{"compound": "magnesium fluoride (101)/barium(110) interface", "method": "ML-r2SCAN+rVV10", "remark": "this method failed a lab check", "work of separation [J m⁻²]": 0.62}
{"compound": "non-crystalline 56.8GeO2–37.9MgO–5.3Y2O3 (mol%)", "method": "ML-r2SCAN", "remark": "a learned potential made the glass", "per-atom formation energy [eV/atom]": -2.52}
{"compound": "amorphous calcium pyrophosphate/tungsten diselenide monolayer stack", "method": "ML-r2SCAN with hybrid band edges", "remark": "a learned potential made the glass; this method failed a lab check", "CBO (insulator minus the semiconductor) [eV]": 2.81}
{"compound": "non-crystalline 54.3Ta2O5–19Bi2O3–17.1La2O3–9.5SiO2 (mol%)", "method": "ML-r2SCAN+rVV10", "remark": "a learned potential made the glass", "energy of formation ΔEf [eV/atom]": -2.92}